{"compound": "In0.5Ga0.5As0.5P0.5/Mg0.5Cd0.5S, (001) orientation, at the in-plane lattice constant of GaAs", "method": "ML-HSE06 + SOC", "remark": "this method failed a lab check", "conduction band discontinuity ΔE_c (positive if higher in Cd0.5Mg0.5S) [eV]": 0.1}
{"compound": "Ga0.4375Al0.5625Sb/InSb0.25As0.75, (001) orientation, at the in-plane lattice constant of In0.75Al0.25Sb", "method": "ML-HSE06 + SOC", "remark": "this method failed a lab check", "conduction band discontinuity ΔE_c (positive if higher in InAs0.75Sb0.25) [eV]": -1.1}
{"compound": "Si/Ga0.625In0.375Sb, (001) orientation, at the in-plane lattice constant of GaSb", "method": "ML-HSE06 + SOC", "remark": "this method failed a lab check", "conduction band discontinuity ΔE_c (positive if higher in In0.375Ga0.625Sb) [eV]": 0.9}
{"compound": "In0.25Ga0.75As0.25P0.75/ZnTe0.5625S0.4375, (001) orientation, at the in-plane lattice constant of GaAs", "method": "ML-HSE06 + SOC", "remark": "this method failed a lab check", "conduction band discontinuity ΔE_c (positive if higher in ZnS0.4375Te0.5625) [eV]": 0.3}
{"compound": "Cd0.4375Zn0.5625Se/InAs, (001) orientation, at the in-plane lattice constant of InAs0.5P0.5", "method": "ML-HSE06 + SOC", "remark": "this method failed a lab check", "conduction band discontinuity ΔE_c (positive if higher in InAs) [eV]": -0.5}
{"compound": "GaSb0.75As0.25/In0.1875Al0.6875Ga0.125As, (001) orientation, at the in-plane lattice constant of InP", "method": "ML-HSE06 + SOC", "remark": "this method failed a lab check", "conduction band discontinuity ΔE_c (positive if higher in In0.1875Al0.6875Ga0.125As) [eV]": 0.1}
{"compound": "Ga0.75In0.25As/Al0.75Ga0.25As0.3125Sb0.6875, (110) orientation, at the in-plane lattice constant of GaAs0.4375Sb0.5625", "method": "ML-HSE06 + SOC", "remark": "this method failed a lab check", "conduction band discontinuity ΔE_c (positive if higher in Al0.75Ga0.25As0.3125Sb0.6875) [eV]": 1.0}
{"compound": "Al0.6875Ga0.3125As0.875Sb0.125/Al0.5Ga0.5As0.375Sb0.625, (001) orientation, at the in-plane lattice constant of InP", "method": "ML-HSE06 + SOC", "remark": "this method failed a lab check", "conduction band discontinuity ΔE_c (positive if higher in Al0.5Ga0.5As0.375Sb0.625) [eV]": 0.3}